Estimates from a network trained on simulations for materials that may not exist

Formula & Symmetry & Method & ε_∞ (r2SCAN) \\
\hline
Y4Co2AgPSe11 & C2/m & ML-r2SCAN & 10 \\